Surrogate-model predictions

monoclinic HfO2, Si on the Hf sublattice immediately neighbouring the Be interstitial by ML-predicted HSE06 → binding energy when E_F lies at the conduction band's bottom 1.04 eV
wurtzite GaN, W on Ga's site next to a vacancy of N by surrogate HSE06 → binding energy (positive if they attract) (W_Ga(0) + v_N(0) → W_Ga–v_N(0)) 2.28 eV